formula & symmetry & system & theory & result \\
\hline
Li6Al3TaF20 & Cmm2 & - & ML-r²SCAN and HSE06 & ε(0) 6.8 \\
Ti2Fe3Zn & P-3m1 & (0001) surface & ML-r2SCAN & surface energy σ 2.02 J/m2 \\